44.9Al₂O₃–52.9TiO₂–2.2La₂O₃ glass (mol%)
functional: ML-r²SCAN
remark: a learned potential made the glass
static dielectric constant: 15.1

S₂₁Te₇₉ glass
functional: ML-r2SCAN with HSE06's shift
remark: a learned potential made the glass; this method failed a lab check
predicted Tauc gap: 0.54 eV

F-43m GaSb(110) on I4/mmm Ba2ZrO4(110), fit 2
functional: ML-r2SCAN+rVV10 with HSE06 band edges
valence offset (film less substrate): 3.25 eV

tetragonal Ba₃SiO₅(112) on a hexagonal MoS₂(0001) substrate
functional: ML-r2SCAN+rVV10 with HSE06 band edges
valence offset (film less substrate): 0.63 eV